| compound | symmetry | system | theory | remark | ionization potential [eV] |
|---|---|---|---|---|---|
| Cs3LiCu2Te2S | Cmcm | (110) surface, from the bulk band edges | ML-DFT (r2SCAN) | - | 3.09 |
| H₅O₄Ti(100) slab | Pnnm, orthorhombic | from the bulk band edges | ML-hybrid DFT (HSE06) | - | 4.72 |
| Sr6O5S | C2/m | (010) surface, from the bulk band edges | ML-r2SCAN+rVV10 | - | 3.97 |
| InO₄P(110) slab | I4₁/amd, tetragonal | from the bulk band edges | ML-DFT (r2SCAN) | - | 8.74 |
| CuH₂₁C₂₉I₂N₁₂(001) slab | P1, triclinic | from the bulk band edges | ML-hybrid DFT (HSE06) | - | 5.46 |
| S₂Sb₂Te(100) slab | C2/m, monoclinic | from the bulk band edges | ML-r2SCAN+rVV10 | - | 5.13 |
| BBiF₆(100) slab | Fm3̄m, cubic | from the bulk band edges | ML-hybrid DFT (HSE06) | - | 9.76 |
| CrLiO₄Ti(001) slab | P4₃22, tetragonal | from the bulk band edges | ML-hybrid DFT (HSE06) | - | 6.61 |
| Cd₃Hg₂Se₄Te(103) slab | Imm2, orthorhombic | from the bulk band edges | ML-r2SCAN+rVV10 | - | 5.43 |
| BiCuS₂(201̄) slab | C2/m, monoclinic | from the bulk band edges | ML-r2SCAN+rVV10 | - | 4.71 |
| La₂NiS₄(001) slab | P4₂/ncm, tetragonal | from the bulk band edges | ML-r2SCAN+U | - | 5.50 |
| KGeNbO5 | Pnma | (101) surface, from the bulk band edges | ML-hybrid DFT (HSE06) | - | 7.27 |
| DyZnAsO | R-3m | (01-12) surface, from the bulk band edges | ML-DFT (r2SCAN) | 4f levels left out | 3.91 |
| Fe₃O₈Sr(110) slab | P4₂/m, tetragonal | from the bulk band edges | ML-hybrid DFT (HSE06) | - | 6.20 |
| GeN₃Zn₃(011̄2) slab | R3̄, rhombohedral | from the bulk band edges | ML-hybrid DFT (HSE06) | - | 4.64 |
| C8H12ClCu | P-1 | (010) surface, from the bulk band edges | ML-r2SCAN+rVV10 | - | 4.72 |
| arsenopyrite-type AsFeSe(100) slab | - | from the bulk band edges | ML-DFT (r2SCAN) | - | 5.29 |
| MgO₁₀S₆Sb₁₀(101̄) slab | C2/c, monoclinic | from the bulk band edges | ML-hybrid DFT (HSE06) | - | 5.55 |
| MgSe₃Zn₂(113) slab | Cmm2, orthorhombic | from the bulk band edges | ML-DFT (r2SCAN) | - | 6.15 |
| Ag₂Cu₂S₄Ti(110) slab | I4̄2m, tetragonal | from the bulk band edges | ML-hybrid DFT (HSE06) | - | 6.06 |
| MgMnSe₆Si₂(001) slab | C2/c, monoclinic | from the bulk band edges | ML-hybrid DFT (HSE06) | - | 6.25 |
| AlO₃Rh(010) slab | Pnma, orthorhombic | from the bulk band edges | ML-hybrid DFT (HSE06) | - | 7.08 |
| O(101̄1) slab | R3̄, rhombohedral | from the bulk band edges | ML-hybrid DFT (HSE06) | - | 7.84 |
| beta-K2SO4-type MoO₄Rb₂(001) slab | - | from the bulk band edges | ML-DFT (r2SCAN) | - | 6.18 |
| HgO₃Zn₂(011̄2) slab | R3̄m, rhombohedral | from the bulk band edges | ML-DFT (r2SCAN) | - | 5.61 |
| BaCaO₆Sn₂(010) slab | Pmn2₁, orthorhombic | from the bulk band edges | ML-DFT (r2SCAN) | - | 6.28 |
| Ag₂CdSe₄Si(100) slab | Pmn2₁, orthorhombic | from the bulk band edges | ML-r2SCAN+rVV10 | - | 5.53 |
| C6H14N2O2Si | P-1 | (10-1) surface, from the bulk band edges | ML-r2SCAN+rVV10 | - | 5.31 |
| chalcopyrite BeGeP₂(100) slab | - | from the bulk band edges | ML-DFT (r2SCAN) | - | 5.59 |
| CaScAgTe3 | P21/m | (10-1) surface, from the bulk band edges | ML-r2SCAN+rVV10 | - | 3.86 |
| Ac2Ge2O7 | R-3m | (01-18) surface, from the bulk band edges | ML-DFT (r2SCAN) | - | 5.79 |
| As₂Cs₂Ga₂O₇(110) slab | Imm2, orthorhombic | from the bulk band edges | ML-DFT (r2SCAN) | - | 5.55 |